Estimates, from a fitted model

For each compound: ML-estimated formation enthalpy [eV per atom]; ML-estimated room-temperature thermal conductivity [W/(m K)]; ML-estimated volume modulus [GPa]; ML-estimated Debye temperature θ_D [K]; ML-estimated modulus of rigidity [gigapascals]
FeAg2BiSe4 is -0.27, 0.54, 43.7, 160, 13.7
Cr2Mo9TaW3 is -0.01, 60, 265, 400, 122
RbAlH2CS5 is -0.67, 1.15, 13.5, 210, 7.3
CeO4 is -2.4, 4.52, 69, 330, 33.6
MgNa5O6 (C2/m) is -1.6, 2.54, 58, 490, 31.9
Ag7F31Pt6 is -1.4, 1.00, 31.9, 170, 10.5
F6FeNaPr is -3.4, 1.56, 64, 350, 27.0
Fe2.49Ga0.51O4 is -1.8, 6.2, 189, 530, 61
IrCH3F3 is -1.1, 2.08, 18.3, 210, 9.4
Pd15Sn4 is -0.46, 38.6, 164, 270, 52
In3Zr5 is -0.42, 4.33, 96, 270, 47.1
I3InO17Rb2Re2 is -1.2, 0.89, 28.2, 210, 16.3
In7Se10 is -0.61, 1.40, 30.6, 180, 13.5
vanadium dioxyfluoride is -2.5, 3.11, 31.5, 390, 29.8
Li1.24In0.76 (Fd-3m) is -0.26, 51, 33.8, 280, 21.4
AgBr2Rb is -1.3, 0.51, 20.4, 140, 7.6
CaS11 is -0.37, 1.49, 12.3, 200, 7.3
KN is -0.13, 2.68, 21.1, 260, 11.4
AgBaBr3 (P-1) is -1.8, 0.357, 26.2, 140, 10.4
EuAu (Fm-3m) is -0.8, 14.8, 48.3, 150, 19.7
HfAl1.9Zn1.1 is -0.44, 60, 109, 410, 78
Ti2Zr is -0.04, 16.3, 98, 300, 36.1
AgF4Gd is -3.3, 1.40, 83, 270, 26.1
CsFe(SeO4)2 is -1.2, 2.30, 31.3, 270, 19.4
CrO2Zn is -1.9, 6.0, 142, 470, 59
NaBrO2F2 is -1.1, 1.05, 21.6, 250, 12.0
V0.388Rh0.582Sb2 is -0.29, 2.35, 97, 240, 45.3
Zr0.95Er0.05B6.09 is -0.33, 36.3, 191, 730, 100
IrNdP3Pt is -1.0, 5.3, 155, 300, 60
TiW2 is -0.02, 54, 245, 360, 101
C3V2 is -0.35, 27.2, 256, 900, 177
AgCoS2 is -0.39, 3.50, 86, 270, 30.4